# A fitted model's guesses for real and hypothetical materials (not calculations)

Rb3V6SnSb3O26 (P-1) was studied in ML-DFT (r2SCAN), where its effective mass of a hole (m*h) equals 12 m₀.

Within ML-r2SCAN+rVV10, CdH2SeBr2 (Cmc21) is found to have an effective mass of a hole (m*h) of 2.2 m₀.

BaSr3Ca4Sb4Se2 (I4/mmm) was studied in ML-r2SCAN+rVV10, where its effective mass of a hole (m*h) equals 0.5 m₀.

C2H5N2Cl (Cmc21) was studied in ML-r2SCAN+rVV10, where its effective mass of a hole (m*h) equals 5 m₀.

Within ML-r2SCAN+rVV10, CdGa2Ge7As10 (Pna21) is found to have an effective mass of a hole (m*h) of 0.4 m₀.

Within ML-r2SCAN+U, La2AlBiO6 (C2/m) is found to have an effective mass of a hole (m*h) of 1.3 m₀.

NaBi4Fe2O4F9 (C2/c) was studied in an ML model of a calculation of effective masses (r2SCAN on HSE06's structure, without spin-orbit coupling), where its average hole effective mass equals 33 m₀.

Within ML-DFT (r2SCAN), KBaYWO6 (F-43m) is found to have an effective mass of a hole (m*h) of 2.5 m₀.

Ti6CuAg2SbO14 (C2/m) was studied in ML-DFT (r2SCAN), where its effective mass of a hole (m*h) equals 8 m₀.

Within ML-r2SCAN+U, Li2MoO3 (C2/m) is found to have an effective mass of a hole (m*h) of 4 m₀.

TlV4SiTe4Se5 (Pnma) was studied in ML-DFT (r2SCAN), where its effective mass of a hole (m*h) equals 4 m₀.

Gd3CuSiS7 (P-3m1) was studied in ML-r2SCAN+rVV10, where its effective mass of a hole (m*h) equals 1.6 m₀.

Rb4OsPdBr12 (Fm-3m) was studied in ML-r2SCAN+rVV10, where its effective mass of a hole (m*h) equals 2.5 m₀.

Cu2CrO2(BO3) (P21/c) was studied in ML-r2SCAN+U, where its effective mass of a hole (m*h) equals 8 m₀.

TbNi(WO4)(OH)3 (Pnma) was studied in ML-r2SCAN+U, where its effective mass of a hole (m*h) equals 5 m₀.

Nd3AgSnSe7 (P-1) was studied in ML-r2SCAN+rVV10, where its effective mass of a hole (m*h) equals 1.0 m₀.

Cs2TlIn3F12 (R-3m) was studied in ML-DFT (r2SCAN), where its effective mass of a hole (m*h) equals 11 m₀.

C13H12N2O5 (P-1) was studied in ML-r2SCAN+rVV10, where its effective mass of a hole (m*h) equals 9 m₀.

AgScCr2O8 (I-4m2) was studied in ML-DFT (r2SCAN), where its effective mass of a hole (m*h) equals 3.0 m₀.

Ba6Sr3CaCo2F28 (C2/c) was studied in ML-DFT (r2SCAN), where its effective mass of a hole (m*h) equals 21 m₀.

Within ML-r2SCAN, averaged at 300 K, over all directions, Ba2ZnPdS3 (Pnma) is found to have an average hole effective mass of 0.9 m₀.

Se15H13Br2ClN2O3 (P-1) was studied in ML-r2SCAN+rVV10, where its effective mass of a hole (m*h) equals 5 m₀.

CsNaS (P4/nmm) was studied in ML-r2SCAN+rVV10, where its effective mass of a hole (m*h) equals 2.1 m₀.

Within ML-r2SCAN+rVV10, C5H11Cl3GaN (P-1) is found to have an effective mass of a hole (m*h) of 8 m₀.

Within ML-DFT (r2SCAN), C10H8I3InO2 (P-1) is found to have an effective mass of a hole (m*h) of 4 m₀.

Na2ZrTl2Te4 (Cm) was studied in ML-r2SCAN+rVV10, where its effective mass of a hole (m*h) equals 0.5 m₀.

FeAu2SiO6 (C2/c) was studied in ML-r2SCAN+U, where its effective mass of a hole (m*h) equals 5 m₀.

Within ML-DFT (r2SCAN), KF3 (P212121) is found to have an effective mass of a hole (m*h) of 17 m₀.

Within ML-r2SCAN+rVV10, Li2LaScC4N8 (P1) is found to have an effective mass of a hole (m*h) of 2.0 m₀.

Within ML-DFT (r2SCAN), CoAl2SeS3 (Imm2) is found to have an effective mass of a hole (m*h) of 2.1 m₀.

Sc16Mn16PdSe32S15 (Pm) was studied in ML-DFT (r2SCAN), where its effective mass of a hole (m*h) equals 2.1 m₀.

Within ML-DFT (r2SCAN), Sr2Hf7O18 (P-1) is found to have an effective mass of a hole (m*h) of 5 m₀.